Estimates, from a fitted model

Exercise 4. Use the fact that the ML-estimated volume modulus of LiGdSi (F-43m) is 54 GPa.